A fitted model's guesses:

| crystal | functional | valence offset (film less substrate) [eV] |
|---|---|---|
| Ba$_2$ZnSb$_2$(010) [Ibam]/BN(100) [F$\bar{4}$3m] | ML-r2SCAN+rVV10 with HSE06 band edges | 2.2 |
| SiO$_2$(001) [I$\bar{4}$2d]/Ca$_4$As$_2$O(001) [I4/mmm] | ML-r2SCAN+rVV10 with HSE06 band edges | -5.0 |